Surrogate-model predictions

With ML-HSE06, we obtain for substitutional Re on the Hf site and the Na_Hf substitutional defect on neighbouring sites in HfO2 [Pca21] (remark: shallow levels aren't counted) a location of ε(-3/-4) above the valence band edge of 5.13 eV.
With ML-HSE06, we obtain for substitutional As on the Zr site in the first coordination shell of a single Cl atom replacing O in monoclinic ZrO2 a binding energy (positive if they attract) (between neutral defects) of 2.98 eV.
With ML-predicted HSE06, we obtain for the Li-on-Hf substitution adjacent to one Sc atom in place of a host Hf atom in HfZrO4 [Pc] (an ordered alloy) (remark: shallow levels aren't counted) a +1/0 thermodynamic level (from VBM) of 0.64 eV.
With ML-r2SCAN, we obtain for interstitial Ta atoms [+3] in La2O3 [P-3m1] (hexagonal) a migration energy of 1.73 eV.
With surrogate HSE06, we obtain for Te on Ge's site next to interstitial Li in diamond-cubic Ge (remark: shallow levels aren't counted) a +3/+1 ionization level above the VBM of 0.44 eV.
With ML-predicted HSE06, we obtain for substitutional As on the Si site directly beside a single In atom replacing C in 4H-SiC (remark: shallow levels aren't counted) a +1/0 level relative to the VBM of 1.08 eV.
With surrogate HSE06, we obtain for the Hf_Si-Zn_Si pair in α-quartz SiO2 (remark: shallow levels aren't counted) a transition level above valence band (+1/0) of 0.12 eV.
With ML-DFT (r2SCAN), we obtain for vanadium diffusing interstitially in zinc blende gallium arsenide [F-43m, #216] (q=+3) a migration barrier of 1.3 eV.
With surrogate HSE06, we obtain for a complex of an yttrium atom occupying a gallium site and zinc replacing a gallium atom in wurtzite GaN (remark: shallow levels aren't counted) a 0/-1 level relative to the VBM of 0.4 eV.
With ML-estimated HSE06, we obtain for the nearest-neighbour configuration of a single Li interstitial and P occupying one Zn site in wurtzite ZnO a complex binding energy, P_Zn(+1) + Li_i(+1) → P_Zn–Li_i(+2) of -0.33 eV.
Calculations on a complex of substitutional Hf on the In sublattice and Ta in place of one In atom in bixbyite In2O3 [Ia-3] with estimated HSE06 yield a binding energy of the complex formed via Hf_In(+1) + Ta_In(+2) → Hf_In–Ta_In(+3) of -0.58 eV.
With surrogate r2SCAN, we obtain for La migration by the vacancy mechanism in Sc2O3 [Ia-3] (bixbyite, on Sc's site, paired with a vacancy of Sc, charge -3) an activation energy for migration of 2.8 eV.
Calculations on a complex of As on the O site and Re on the Ti site in rutile (TiO2) with surrogate HSE06 yield a binding energy of the +2 complex of 0.83 eV.
With ML-predicted HSE06, we obtain for Mo on the Zn site paired with a Zn vacancy in the +2 charge state in ZnS (zinc-blende) a hopping barrier for long-range diffusion of 1.89 eV.
Calculations on a complex of interstitial vanadium and interstitial copper in Si-I with estimated HSE06 (remark: shallow levels aren't counted) yield a (0/+) defect level above the top of the valence band of 0.69 eV.
Calculations on carbon replacing an oxygen atom paired with nickel in place of one gallium atom in β-Ga2O3 with surrogate HSE06 yield a binding energy (attraction positive) for C_O(+4) + Ni_Ga(+1) → C_O–Ni_Ga(+5) of 1.95 eV.
With surrogate r2SCAN, we obtain for the -4 state of Sr substituting Al and migrating via a Al vacancy in wurtzite AlN a migration barrier of 2.93 eV.
Calculations on a complex of Sc on the Si site and Ta substituting for Si in β-Si3N4 with ML-predicted HSE06 (remark: shallow levels aren't counted) yield a transition level above valence band (0/-1) of 4.31 eV.
Calculations on a nearest-neighbor pair of calcium on the molybdenum site and calcium in place of one molybdenum atom in bulk 2H-MoS2 with surrogate HSE06 yield a binding energy (positive if they attract) (Ca_Mo(0) + Ca_Mo(0) → Ca_Mo–Ca_Mo(0)) of 1.74 eV.
Calculations on Zn-site Ag with an adjacent Zn vacancy in charge state -1 in ZnTe [F-43m] (zinc-blende) with ML-estimated r2SCAN yield a migration barrier of 1.32 eV.
With estimated HSE06, we obtain for a complex of P substituting for C and an extra, interstitial F atom in C [Fd-3m] a defect-pair binding energy for P_C(+1) + F_i(-1) → P_C–F_i(0) of 0.97 eV.
With ML-predicted HSE06, we obtain for a silicon atom occupying a gallium site beside lithium replacing a gallium atom in zinc-blende GaP (remark: shallow levels aren't counted) a 0/-1 ionization level above the VBM of 0.28 eV.
With estimated HSE06, we obtain for a vacancy of Ga next to a vacancy of Ga in InGaZnO4 [P2/m] (an ordered alloy) an association energy for v_Ga(-3) + v_Ga(-2) → v_Ga–v_Ga(-5) of -1.28 eV.
With ML-HSE06, we obtain for a nearest-neighbor pair of a lithium atom at an interstitial site and sodium on the boron site in zinc-blende BAs (remark: shallow levels aren't counted) a transition level for 0/-1 relative to the VBM of 0.57 eV.
Calculations on Te on O's site next to a vacancy of O in θ-Al2O3 with surrogate HSE06 yield a pair binding energy for a Fermi level at the valence band's top of -1.34 eV.
Calculations on the +2 state of Ru in interstitial configuration in BN (zinc-blende) with ML-r2SCAN yield a migration barrier of 2.85 eV.
Calculations on the nearest-neighbour configuration of the Ta_In substitutional defect and Hf occupying one In site in zinc-blende InP with ML-predicted HSE06 yield a binding energy associated with Hf_In(+1) + Ta_In(0) → Hf_In–Ta_In(+1) of 0.1 eV.
With surrogate r2SCAN, we obtain for interstitial Br atoms with charge +1 in rhombohedral YOF a migration barrier of 1.13 eV.
Calculations on Fe substituting for Sr next to a Mo_Sr substitution in antiferrodistortive SrTiO3 with surrogate HSE06 yield a binding energy of the complex formed via Fe_Sr(+1) + Mo_Sr(+4) + h⁺ → Fe_Sr–Mo_Sr(+6) of -0.15 eV.
Calculations on F occupying one Si site paired with Sc occupying one Si site at nearest-neighbour distance in SiGe, ordered as zinc blende (the real alloy is random) with ML-estimated HSE06 yield a defect-pair binding energy for F_Si(+2) + Sc_Si(-1) → F_Si–Sc_Si(+1) of 1.11 eV.
With estimated HSE06, we obtain for Ge on Ga's site next to Mg on Ga's site in In0.5Ga0.5As, with In and Ga in alternate (001) planes (the real alloy is mostly random) a binding energy (positive if they attract) (between neutral defects) of 0.89 eV.
Calculations on Ag at a site normally held by Sn next to Be at a site normally held by Sn in rutile SnO2 [P42/mnm] with ML-predicted HSE06 (remark: shallow levels aren't counted) yield a ε(-2/-3) above the valence band maximum of 2.05 eV.